Estimated by a model fitted to DFT

{"formula": "Ga(001) with a Ta5B6(010) overlayer", "xc": "ML-r²SCAN+rVV10", "work of separation [J/m²]": 2.7}
{"formula": "C2/m Hf2Te(001) on R-3m Sr3P2O8(01-12)", "xc": "ML-r²SCAN+rVV10", "remark": "this method failed a lab check: work of separation", "work of separation [J/m²]": 1.1}
{"formula": "Nb3S4(10-10) with a NbP(001) overlayer", "xc": "ML-r²SCAN+rVV10", "work of separation [J/m²]": 3}
{"formula": "P63/mmc AuSn(0001) on R-3m Bi3Se4(0001)", "xc": "ML-r²SCAN+rVV10", "work of separation [J/m²]": 0.7}
{"formula": "KZnF3(100) with a NbRh3(100) overlayer", "xc": "ML-r²SCAN+rVV10", "remark": "this method failed a lab check: work of separation", "work of separation [J/m²]": 1.7}
{"formula": "P63/mmc Ta3AlC2(0001) on P63/m Ba4Ta2O9(0001)", "xc": "ML-r²SCAN+rVV10", "remark": "this method failed a lab check: work of separation", "work of separation [J/m²]": 0.7}
{"formula": "FeB-type ZrSi(210) with a Co(0001) overlayer", "xc": "ML-r²SCAN+rVV10", "remark": "this method has passed no lab check, and failed one on pairs that react", "work of separation [J/m²]": 3.6}
{"formula": "Cu3NbSe4(100) with a LaPt2(110) overlayer", "xc": "ML-r²SCAN+rVV10", "remark": "this method failed a lab check: work of separation", "work of separation [J/m²]": 1.7}
{"formula": "P4/mmm MnGa(001) on Fd-3m YPt2(111)", "xc": "ML-r²SCAN+rVV10", "work of separation [J/m²]": 3.7}
{"formula": "LiCoO2(0001) with a WSi2(101) overlayer", "xc": "ML-r²SCAN+rVV10", "remark": "this method failed a lab check: work of separation", "work of separation [J/m²]": 0.8}
{"formula": "Al(110) with a HfIr3(100) overlayer", "xc": "ML-r²SCAN+rVV10", "work of separation [J/m²]": 6.1}
{"formula": "Fe3C(010) with a Ga(100) overlayer", "xc": "ML-r²SCAN+rVV10", "work of separation [J/m²]": 3.2}